Estimates, from a fitted model

For each compound: ML-estimated band gap [eV]; ML-estimated volume per atom [Å³]; ML-estimated total thermal conductivity [W/(m K)]
Fe4Cu9AgS14 is 0.67, 18.20, 3.42
Zn0.5Cd0.5WO4 is 3.81, 11.86, 2.52
V3Cd2S5O18 is 2.55, 13.26, 1.77
CsNb3O12Se2 is 3.48, 15.40, 1.57
Cd0.09Zn0.91S is 3.41, 20.3, 7.0
Al0.6ZnIn1.4Te4 is 1.66, 32.2, 1.57
SmTeF is 1.51, 22.3, 2.50
KBiSeCl2 is 1.48, 30.1, 0.65
Ba2GeTe4 [P21/m] is 1.10, 37.0, 0.73
Hg3Te2F2 [I2_13] is 2.29, 23.2, 0.455
Y0.38Nd0.62VO4 [I41/amd] is 3.57, 14.02, 6.9
EuBiW1.9Mo0.1O9 is 3.62, 13.85, 2.09
Pr0.9Y0.1N is 1.30, 17.03, 2.81
Ga2SiSn2HgS10 is 2.54, 24.1, 0.81
Zn0.75In2.1Ag0.2Te3.6S0.4 is 1.13, 32.4, 1.01
Cs2NaPO4 is 5.92, 18.10, 0.80
Ag0.3Pb0.7Se [Fm-3m] is 0.30, 26.4, 0.501
BaMgGeS4 is 3.45, 25.3, 1.27
Os0.7Ir0.3AsS is 1.34, 16.24, 10.8
InHg6.3Cd0.7S6Cl5 is 2.42, 25.2, 0.442
KLaZnSe3 is 2.73, 29.0, 1.09
CsNbS2O7 is 3.80, 16.73, 1.52
Cs2Ce(PO4)2 is 2.71, 17.98, 2.15
ClFO5Sn3 is 3.60, 14.50, 4.75
In0.14Ga0.86P is 2.24, 21.1, 20.3
TbTeBr is 1.97, 33.8, 1.45
Sr2SmNbO6 is 3.86, 14.44, 1.96
Al2Sn2H4S9 is 2.77, 20.6, 2.05
NbCuO2 is 1.19, 12.02, 11.1
bismuth selenochloride (BiSeCl) is 1.52, 27.4, 0.98
YPSe2O8 is 5.35, 13.53, 1.92
Bi1.47Lu0.53Te3 is 0.30, 32.9, 1.11